Source of all values: a machine-learned model estimating the named method's output, not calculations or measurements. Some random noise has been added.

For the platinum(001)/Sr-terminated strontium hafnate (101) (orthorhombic perovskite type) boundary decorated with 6.0 B atoms per square nanometre (remark: this method failed a lab check: a work of adhesion's change between two substrates), the relaxed separation work at the surrogate r2SCAN+rVV10 level of theory is 2.79 J m⁻².
Turning to the titanium aluminide (101)-on-Ti-terminated pentatitanium trisilicide (10-11) (Mn5Si3 type) interface carrying Cl at 5.7 atoms per nm² (remark: this method has passed no lab check, and failed one on pairs that react), the surrogate r2SCAN+rVV10 relaxed work of separation (cost per unit area of detaching the film, with the impurity on the more favourable face) amounts to 0.83 J m⁻².
Next is osmium(0001) in contact with B-terminated titanium diboride (0001) (aluminium diboride type) across an interface containing 9.0e14 Cl atoms per square centimetre (remark: not checked against measurements), where surrogate r²SCAN puts the work of adhesion (energy per area to part the interface into relaxed surfaces, leaving the impurity where the energy is lower) at 0.25 J m⁻².
What does surrogate HSE give for the binding energy for neutral pair from neutral constituents (positive means attraction) of the Va_Hf–Ag_Hf complex in o-HfO₂ (Pca2₁)? 0.8 eV.
For the gold-fluorine pair (Au_{i}–F_{i}) in c-boron nitride, surrogate HSE gives the binding energy Eb for neutral pair from neutral constituents (positive if bound) as about 2.44 eV.
For the Sb_Si substitutional defect at the Zr5Ge3/silicon(111) interface (remark: an idealized interface), the best-site segregation energy at the surrogate r²SCAN level of theory is -1.36 eV.
For niobium pentoxide (110) (B-type pentoxide type) coated with nickel(001), with N at 10.9 atoms per nm² at the boundary (remark: not checked against measurements), the film-substrate work of separation (including relaxation, with the impurity remaining on the surface where it is more stable) at the surrogate r²SCAN level of theory is about 0.1 J m⁻².
[surrogate r²SCAN] The segregation energy (energy change on moving the dopant from inside the semiconductor to its most stable interface site) for an interface between Sc2Pt and silicon(111) containing the S_i defect (remark: an idealized interface) is -3.5 eV.
If you need the relaxed interfacial work of separation for a film of copper(111) on zinc metatitanate (0001) (ilmenite type) with Mn at a coverage of 0.62 ML at the interface (remark: not checked against measurements), surrogate r²SCAN gives 2.0 J m⁻².
With the surrogate HSE functional, the attachment energy (one extra neutral interstitial joining a neutral cluster, positive if bound) for interstitial Mo trapped by a monovacancy with four Sn substituted in its first shell in diamond cubic Si (Fd-3m) works out to 1.7 eV.
Result for a Zn–Co defect pair (Znᵢ–Co_Si) in zinc-blende Si₀.₅Ge₀.₅ (ordered alloy phase), surrogate HSE level, binding energy (positive if they attract) (between neutral defects): 2.8 eV.
The surrogate r2SCAN+rVV10 value of the relaxed adhesion energy (work per area to split the interface, minimized over which surface keeps the impurity) for Ta-terminated tantalum nitride (10-11) (tungsten carbide structure) coated with silver(111), with a sheet density of 1.4e15 Zr atoms per cm² at the boundary (remark: this method has passed no lab check, and failed one on pairs that react) is 2.86 J m⁻².
The surrogate HSE prediction for the interstitial detachment energy (cost of moving the added interstitial far from the cluster, all species neutral) of the Nb interstitial bound to a vacancy with two In on neighbouring lattice sites in Ge is 2.0 eV.
